ML-r²SCAN with HSE06 band edges predicts that a samarium substitutional on magnesium in ordered Mg0.8Zn0.2O (space group Cmcm) (remark: further charges may be stable; 4f levels left out) has a transition level above valence band (+1/0) of 5.08 eV. ML-HSE06 hybrid DFT predicts that Zr at the Nb position (Zr_Nb) in NbON (space group C2/m, monoclinic) (remark: further charges may be stable) has a transition level above valence band (+1/0) of 0.55 eV. ML-HSE06 hybrid DFT gives Se on As's site in MgBeSn2As4 (space group I-4) (remark: further charges may be stable) a transition level above valence band (+1/0) of 1.05 eV. ML-DD-RSH-CAM predicts that Ta at the Dy position (Ta_Dy) in DyRbO2 (space group R-3m, rhombohedral) (remark: further charges may be stable; 4f levels left out) has a transition level above valence band (+1/0) of 5.93 eV. ML-HSE06 hybrid DFT gives Cl at the S position (Cl_S) in SnPt2S6 (space group C2/m, monoclinic) (remark: further charges may be stable) a transition level above valence band (+1/0) of 1.32 eV. ML-DD-RSH-CAM predicts that F at the S position (F_S) in IrPS (space group P213, cubic) (remark: further charges may be stable) has a transition level above valence band (+1/0) of 1.93 eV. ML-HSE06 hybrid DFT predicts that Sn at the In position (Sn_In) in chalcopyrite InCuTe2 (remark: further charges may be stable) has a transition level above valence band (+1/0) of 0.73 eV. ML-r²SCAN+rVV10 with HSE06 band edges predicts that Si on Ga's site in Ag2Ga2TeSe3 (space group C2) (remark: further charges may be stable) has a transition level above valence band (+1/0) of 1.36 eV. ML-r²SCAN with HSE06 band edges predicts that Ba at the Rb position (Ba_Rb) in AlRbH4 (space group P42/nmc, tetragonal) (remark: further charges may be stable) has a transition level above valence band (+1/0) of 4.86 eV. ML-r²SCAN with HSE06 band edges predicts that a W self-interstitial (W_i) in WPdSrO6 (space group P312, trigonal) (remark: further charges may be stable) has a transition level above valence band (+1/0) of 2.48 eV. ML-HSE06 hybrid DFT gives F at the S position (F_S) in Al4P6S18 (space group C2, monoclinic) (remark: further charges may be stable) a transition level above valence band (+1/0) of 1.43 eV. ML-HSE06 hybrid DFT gives S on the Cd site (S_Cd) in ZnCd3S4 (space group P-43m, cubic) (remark: further charges may be stable) a transition level above valence band (+1/0) of 0.79 eV.